formula  symmetry  system  theory  remark  result
platinum tin germanide (Pt₇SnGe₂)  #139  -  ML-r²SCAN  -  bulk modulus B 204 GPa
Pt1 Ta1 Te1  #6  (1 1 0) facet  ML-r²SCAN  -  work function Φ 4.44 eV
O8 P2 Sn1 Ti1  #4  -  ML-r²SCAN  -  high-frequency relative permittivity 3.74
amorphous Ge₂₆Te₁₉Se₅₅  -  -  ML-r²SCAN  a learned potential made the glass  dielectric constant κ (static) 10.5